Estimates from a network trained on simulations for possibly hypothetical materials:

## Sr₃Mn₂V₄O₁₄F₂ (space group C2/m), for T = 300 K
ML-r²SCAN+U results
median τph (heat carriers): 3.55 ps

## HgBe₄Te₄ (space group R3m), for T = 300 K
ML-r²SCAN+rVV10 results
median τph (heat carriers): 24.2 ps

## ScBi7Te10S2 (space group R-3m), at 300 K
ML-r²SCAN results
median τph (heat carriers): 15.8 ps

## Ba3LaScS6 (space group I4mm), at 300 K
ML-r²SCAN+rVV10 results
median τph (heat carriers): 9.9 ps

## Sr₂GdNbO₆ (space group Fm3̄m), for T = 300 K
ML-r²SCAN results
median τph (heat carriers): 0.73 ps

## Li₂Dy₂Sb₂Se₇ (space group P2₁/c), for T = 300 K
ML-r²SCAN+rVV10 results
median τph (heat carriers): 7.4 ps

## Ba3Ta2Si3PtO18 (space group P4212), at 300 K
ML-r²SCAN results
median τph (heat carriers): 5.2 ps

## Y₆CdSn₂Se₁₂ (space group P1̄), for T = 300 K
ML-r²SCAN+rVV10 results
median τph (heat carriers): 7.8 ps

## Dy3NiGaS7 (space group P63), at 300 K
ML-r²SCAN results
median τph (heat carriers): 15.0 ps

## LaVSO₂ (space group C2/m), for T = 300 K
ML-r²SCAN+U results
median τph (heat carriers): 10.3 ps

## Pb2AuF6 (space group Cmce), at 300 K
ML-r²SCAN results
median τph (heat carriers): 4.9 ps

## Y₃PtO₇ (space group Cmcm), for T = 300 K
ML-r²SCAN results
median τph (heat carriers): 7.8 ps

## LuAlIn4Sb3As3 (space group P31c), at 300 K
ML-r²SCAN+rVV10 results
median τph (heat carriers): 48 ps

## Mg₃Cu₆SnGe₂Se₁₂ (space group I4̄2m), for T = 300 K
ML-r²SCAN+rVV10 results
median τph (heat carriers): 59 ps

## Ca₂SbN₃ (space group Cmce), for T = 300 K
ML-r²SCAN results
median τph (heat carriers): 6.6 ps

## CdMnGa2O6 (space group R3), at 300 K
ML-r²SCAN+U results
median τph (heat carriers): 16.6 ps

## MgCuGe₂O₆ (space group P2₁/c), for T = 300 K
ML-r²SCAN results
median τph (heat carriers): 9.3 ps

## ordered NaInSe₀.₅S₁.₅ (space group C2), for T = 300 K
ML-r²SCAN results
median τph (heat carriers): 12.1 ps

## LiLa₃GeS₇ (space group Pmc2₁), for T = 300 K
ML-r²SCAN+rVV10 results
median τph (heat carriers): 14.4 ps

## ordered Mg₀.₇₅Hg₀.₂₅Se (space group P4̄3m), for T = 300 K
ML-r²SCAN+rVV10 results
median τph (heat carriers): 10.1 ps

## ordered Sr₀.₅Ca₀.₅O₂ (space group C2), for T = 300 K
ML-r²SCAN results
median τph (heat carriers): 6.2 ps

## Na₃Mn₂Tl₃Ag₁₀Cl₂₆ (space group Fm3̄m), for T = 300 K
ML-r²SCAN+U+rVV10 results
median τph (heat carriers): 5.6 ps

## ordered MgGeAs₁.₅P₀.₅ (space group C2), for T = 300 K
ML-r²SCAN results
median τph (heat carriers): 61 ps

## Ag₂Te₇Pt₃O₁₇ (space group P3m1), for T = 300 K
ML-r²SCAN+rVV10 results
median τph (heat carriers): 6.3 ps

## Na₈SbP₇O₂₄ (space group P6̄c2), for T = 300 K
ML-r²SCAN results
median τph (heat carriers): 2.82 ps

## CuPd₃O₄ (space group Pnnm), for T = 300 K
ML-r²SCAN+U results
median τph (heat carriers): 49 ps

## Tl8In8Ge3PbCl24 (space group Fmm2), at 300 K
ML-r²SCAN+rVV10 results
median τph (heat carriers): 4.5 ps

## Gd₃GaO₆ (space group R3̄), for T = 300 K
ML-r²SCAN results
median τph (heat carriers): 23.0 ps

## V₇Sn₂Ir₂S₁₀ (space group P1̄), for T = 300 K
ML-r²SCAN results
median τph (heat carriers): 8.4 ps

## InCrSe3 (space group Pnma), at 300 K
ML-r²SCAN results
median τph (heat carriers): 38.4 ps

## Pb2Ge3O8 (space group C2/m), at 300 K
ML-r²SCAN+U results
median τph (heat carriers): 9.2 ps

## Gd₃LaO₆ (space group Cmc2₁), for T = 300 K
ML-r²SCAN results
median τph (heat carriers): 13.5 ps